Surrogate-model predictions

compound  functional  remark  work of separation [J/m2]
Immm Li$_{2}$PdO$_{2}$(001) covered by R-3m Sb(01-15)  ML-predicted r2SCAN+rVV10  this method failed a lab check: work of separation  0.3
film of Re(0001) on MgB$_{2}$(10−11) (aluminium diboride structure)  ML-predicted r2SCAN+rVV10  this method has passed no lab check, and failed one on pairs that react  4.1
P6$_{3}$/mmc InGaO$_{3}$(0001) covered by P-3m1 Nd$_{2}$O$_{3}$(0001)  ML-predicted r2SCAN+rVV10  -  1.4
Fm-3m PbS(110) covered by Fm-3m NdTe(100)  ML-predicted r2SCAN+rVV10  this method failed a lab check: work of separation  0.8
I4/mmm TaNi$_{2}$(001) covered by P4$_{1}$32 Ta$_{3}$Al$_{2}$C(100)  ML-predicted r2SCAN+rVV10  -  5.3
Cmc2$_{1}$ K$_{2}$S$_{3}$(010) covered by Pm-3m NdZn(100)  ML-predicted r2SCAN+rVV10  this method failed a lab check: work of separation  2.4
I4/mmm HfH$_{2}$(112) covered by Pbam Y$_{4}$C$_{5}$(010)  ML-predicted r2SCAN+rVV10  -  3.1
Pm-3m RbCaF$_{3}$(110) covered by Fm-3m Cu(111)  ML-predicted r2SCAN+rVV10  this method failed a lab check: work of separation  0.6
P63/mmc TiSe(10-10) on P21/c Pt5Se4(001)  ML-predicted r2SCAN+rVV10  -  0.8
Pm-3m ScRh3(111) on Pnna BiTaO4(010)  ML-predicted r2SCAN+rVV10  this method failed a lab check: work of separation  1.8
film of Pt$_{3}$Sn(111) on TiSi(110) (FeB structure)  ML-predicted r2SCAN+rVV10  this method has passed no lab check, and failed one on pairs that react  3.3
Pm-3m ThTe(110) covered by P-62m TaN(10-11)  ML-predicted r2SCAN+rVV10  -  2.7